According to ML-DFT (r2SCAN), amorphous Al56Si33Sr11 oxynitride with 8% N (remark: a learned potential made the glass) has an E_form of -2.92 eV per atom.